Estimated by a model fitted to DFT

compound	space group	case	functional	remark	result
bixbyite In2O3	-	vacancy of O next to interstitial F	ML-predicted HSE06	-	pair binding energy at total charge +1 1.51 eV
SnO	P4/nmm	interstitial In atom in charge state +1, tetragonal	ML-HSE06	-	long-range migration barrier 0.79 eV
bulk 2H-WSe2	-	I_Se-Ti_W complex	ML-HSE06	-	binding energy with the Fermi level at the valence band's top 0.5 eV
B1 MgO	-	1NN complex of the Be interstitial with the B-on-Mg substitution	surrogate HSE06	-	association energy for B_Mg(-2) + Be_i(0) → B_Mg–Be_i(-2) 3.57 eV
polar orthorhombic HfO2	-	Re_Hf-H_i pair	surrogate HSE06	-	pair binding energy at total charge -6 -0.14 eV
anatase TiO2	-	S substituting for O and Zr occupying one Ti site side by side	ML-predicted HSE06	shallow levels aren't counted	(+8/+6) level measured from the valence band maximum 1.16 eV
4H-SiC	-	Si vacancy beside Ge in place of one C atom	ML-HSE06	-	pair binding energy at total charge -1 2.69 eV
wurtzite GaN	-	extra, interstitial Ni atom beside an extra, interstitial Li atom	ML-predicted HSE06	shallow levels aren't counted	ε(+3/+2) − E_V 0.32 eV
α-quartz SiO2	P3221	extra, interstitial oxygen atom beside fluorine in place of one oxygen atom	ML-HSE06	shallow levels aren't counted	transition level for +1/0 relative to the VBM 1.49 eV
cuprite Cu2O	-	Sc_Cu substitution beside Fe at a Cu site	ML-HSE06	-	energy lowering upon pairing, Fe_Cu(+1) + Sc_Cu(+2) → Fe_Cu–Sc_Cu(+3) -0.77 eV
sphalerite (ZnS)	-	Al atom occupying a Zn site paired with a Co_i interstitial	estimated HSE06	-	binding energy associated with Al_Zn(+1) + Co_i(-1) → Al_Zn–Co_i(0) 0.69 eV
zinc-blende AlAs	F-43m	missing aluminum atom beside a Sr_Al substitution	ML-predicted HSE06	shallow levels aren't counted	(-2/-3) level measured from the valence band maximum 1.5 eV
Al	Fm-3m	S migration by the vacancy mechanism, fcc, on Al's site, paired with a vacancy of Al	estimated r2SCAN	-	diffusion barrier 1.12 eV
zircon, ZrSiO4	-	first-neighbour pair formed by C substituting for O and P at a site normally held by Si	surrogate HSE06	-	pair binding energy for a Fermi level at the valence band's top -1.85 eV
InGaZnO4	P2/m	Na in place of one Zn atom paired with Ti on the In site, an ordered alloy	estimated HSE06	-	binding energy (positive if they attract) (Na_Zn(0) + Ti_In(+1) → Na_Zn–Ti_In(+1)) 0.23 eV
diamond cubic Si	Fd-3m	Pd on Si's site next to interstitial K	ML-estimated HSE06	-	binding energy for E_F pinned at the conduction band's bottom 0.76 eV